| compound | symmetry | case | functional | remark | result |
|---|---|---|---|---|---|
| ordered Mg$_{0.5}$Cd$_{0.5}$S | R-3m, No. 166 | - | ML-r²SCAN + SOC | - | hole-band spin splitting 0.00 meV |
| Ca$_{2}$PtSnO$_{6}$ | P2$_{1}$/c, No. 14 | substitutional N on the O site | ML-hybrid DFT (HSE06) | further charges may be stable | trap depth E$_{c}$ − E$_{t}$ (0/-) 0.89 eV |
| SiRh$_{2}$Pt | P4/mmm, No. 123 | - | ML-DFT (r2SCAN) | - | real part of the dielectric function at 633 nm 5.8 |
| ordered GaSb$_{0.75}$P$_{0.25}$ | I-42m, No. 121 | evaluated at temperature T = 300 K | ML-r²SCAN+rVV10 | - | lattice thermal conductivity κ$_{L}$ 22.1 W m-1 K-1 |
| Y$_{2}$Li$_{6}$B | Fm-3m, No. 225 | - | ML-DFT (r2SCAN) | - | imaginary dielectric function ε$_{2}$ (interband only) at 1 eV 28.5 |
| amorphous Co$_{61}$B$_{39}$ alloy | - | - | ML-DFT (r2SCAN) | a learned potential made the glass | mean coordination number (MCN) 11.6 |
| Rh$_{12}$H$_{28}$Cd$_{3}$Cl$_{30}$O$_{2}$ | C2, No. 5 | - | ML-r²SCAN+rVV10 shifted to the HSE06 gap | - | Abbe no. 9.7 |
| Nd$_{2}$CuLa$_{8}$O$_{16}$ | P2$_{1}$/c, No. 14 | - | ML-r²SCAN shifted to the HSE06 gap | - | α$_{dir}$(589 nm) 0.0 per μm |
| TaNi$_{6}$Pt$_{13}$W$_{4}$ | P-31m, No. 162 | - | ML-DFT (r2SCAN) | - | Ranganathan–Ostoja-Starzewski anisotropy index 0.32 |
| YRuSi$_{3}$ | I4mm, No. 107 | - | ML-DFT (r2SCAN) | - | minimum plasma frequency 4.19 eV |
| Y2HfSnW2O12 | P2 | at 300 K | ML-DFT (r2SCAN) | - | volumetric specific heat at constant volume 2.47 MJ/(m³ K) |
| Sr3SnO4 | R3m | - | ML-hybrid DFT (HSE06) | - | estimated smallest direct band-gap energy E$_{g}$,dir 2.78 eV |
| Sr6LaSc(BO3)6 | R-3 | (10-11) surface | ML-DFT (r2SCAN) | - | estimated surface band gap 3.42 eV |
| ScY$_{2}$V$_{3}$N$_{3}$ | P4/mmm, No. 123 | - | ML-DFT (r2SCAN) | - | magnitude of the spin polarization at the Fermi level 0.2 % |
| Ta$_{4}$Ir$_{5}$Sb$_{5}$ | I-4, No. 82 | - | ML-DFT (r2SCAN) | - | average sound speed v$_{avg}$ 2.60 km/s |
| Nd2ZrScSi2 | P21/c | - | ML-DFT (r2SCAN) | - | Poisson ratio (ν) 0.248 |